Surrogate-model predictions

A pair made of a Na substitutional and a vanadium substitutional in diamond-cubic Ge was studied in estimated HSE06 hybrid DFT, where its E_bind (neutral pair from neutral constituents, > 0 is attractive) equals 1.95 eV.